Surrogate-model predictions

compound, theory, remark, work of separation W_sep [J/m2]
film of NiSi(111) on RbCaF3(100), surrogate r2SCAN+rVV10, this method failed a lab check: work of separation, 0.85
Pm-3m NiAl(110) on Fd-3m LuIr2(110), surrogate r2SCAN+rVV10, -, 3.58
film of Ta4AlC3(0001) on triclinic HfZrO4(001) [baddeleyite (001)], surrogate r2SCAN+rVV10, this method failed a lab check: work of separation, 2.61
film of CoAl(110) on PrPt2(111), surrogate r2SCAN+rVV10, -, 3.11
film of Ca2Ga2O5(010) on cubic CsPbBr3(110), surrogate r2SCAN+rVV10, -, 0.77
film of Ti3O(0001) on InTe(100), surrogate r2SCAN+rVV10, -, 2.5
Pd(001) on KMgF3(110) (cubic perovskite structure), surrogate r2SCAN+rVV10, this method failed a lab check: a work of adhesion's change between two substrates, 0.59
F-43m ZnSe(110) on Pnma La2TiO5(100), surrogate r2SCAN+rVV10, -, 1.36
film of CuInSe2(101) on LiI(110), surrogate r2SCAN+rVV10, -, 0.34
film of HfN(100) on Re(10-11), surrogate r2SCAN+rVV10, -, 3.52
Pm-3m LaAlO3(110) on P63/mmc CuScO2(11-20), surrogate r2SCAN+rVV10, -, 1.82
Pm-3m Ni3Si(100) on Pnnm OsSb2(010), surrogate r2SCAN+rVV10, this method failed a lab check: work of separation, 2.88
film of HgIn(01-12) on Mo5Ge3(110), surrogate r2SCAN+rVV10, -, 2.2
film of CuAl(11-2) on BaAg2(112), surrogate r2SCAN+rVV10, -, 1.85
film of Ir(111) on Rb2SnCl6(111), surrogate r2SCAN+rVV10, this method failed a lab check: work of separation, 0.47
Nb(110) on C-ended WC(0001) (tungsten carbide structure), surrogate r2SCAN+rVV10, "this method has passed no lab check, and failed one on pairs that react", 7.92
film of NiSi(111) on Li(100), surrogate r2SCAN+rVV10, -, 2.42
P63/mmc Dy(0001) on P63/mmc Nb2AlC(0001), surrogate r2SCAN+rVV10, -, 3.47
film of Cu(111) on NaBr(110), surrogate r2SCAN+rVV10, this method failed a lab check: work of separation, 0.47
film of Sb(0001) on SrAg5(0001), surrogate r2SCAN+rVV10, -, 1.03
film of LaMg3(100) on Pd(100), surrogate r2SCAN+rVV10, -, 3.78
film of LiTl(110) on A15 W(100), surrogate r2SCAN+rVV10, -, 2.52
film of Pd2B(101) on LiTl(100), surrogate r2SCAN+rVV10, -, 2.26
Zr(0001)/TaN(10−11) (ε-TaN structure) interface, surrogate r2SCAN+rVV10, "this method has passed no lab check, and failed one on pairs that react", 4.38
C2/m Pt3Si(11-1) on P63/mmc WSe2(0001), surrogate r2SCAN+rVV10, this method failed a lab check: work of separation, 1.06
film of CaTi2O4(001) on TiH2(101), surrogate r2SCAN+rVV10, -, 1.6
Pm-3m CuAu3(110) on P-3m1 PtSe2(0001), surrogate r2SCAN+rVV10, -, 1.1
Fd-3m TiW(110) [bcc (110)] on Cmcm NiB(010), surrogate r2SCAN+rVV10, -, 4.37
film of ZrH2(101) on IrAs3(100), surrogate r2SCAN+rVV10, this method failed a lab check: work of separation, 1.77
film of ZrB2(10-11) on ZnTe(100), surrogate r2SCAN+rVV10, this method failed a lab check: work of separation, 1.31
film of AgLaOS(001) on BaPbO3(001), surrogate r2SCAN+rVV10, -, 1.08
film of ZrSiO4(110) on TbPO4(110), surrogate r2SCAN+rVV10, -, 1.44